Calculated results with some random noise added

Q: What does approximate HSE06 give for the S_O-Sn_Hf complex in m-HfO2 (remark: the host may rearrange around S_O–Sn_Hf(+6); S_O–Sn_Hf(+6) may not be converged; the host may rearrange around S_O(+6); S_O(+6) may not be converged; a level of S_O–Sn_Hf may be missing)?
A: The binding energy (positive if they attract) (S_O(+6) + Sn_Hf(0) → S_O–Sn_Hf(+6)) is 0.43 eV.